Neural-network predictions for known or invented materials (not calculations).

LaNi2Si in Pmmn, (102) surface / ML-r2SCAN / surface energy: 1.41 J/m2
CoNi3Pt intermetallic in P2_1/m, #11, (21-1) face / ML-r2SCAN / surface energy: 1.98 J/m2